Crystal & Symmetry & Method & Mean electron effective mass [electron masses] \\
\hline
Ca4Cr2SbNO6 & P-1 & ML-r²SCAN & 1.4 \\
MnSe2S5 & C2/c & ML-r2SCAN+U+rVV10 & 1.2 \\
GdScCrIn2RuO10 & P-1 & ML-r2SCAN+U & 3 \\
ZnAl2GeSe6 & Cc & ML-r2SCAN+rVV10 & 0.5 \\